Surrogate-model predictions

polar orthorhombic HfO2, vacancy-mediated P diffusion on the O sublattice, singly negative; estimated r²SCAN; migration barrier 2.78 eV
fluorite-type CoSi2, vacancy-mediated W diffusion on the Si sublattice; ML-estimated r²SCAN; migration barrier 2.23 eV
BN (P63/mmc), Cr migration by the interstitial mechanism, hexagonal, charge +1; ML-estimated r²SCAN; migration barrier 0.28 eV
ZrO2 (P42/nmc), Mg migration by the vacancy mechanism, tetragonal, on Zr's site, paired with a vacancy of Zr, charge -6; ML-predicted r²SCAN; migration barrier 2.63 eV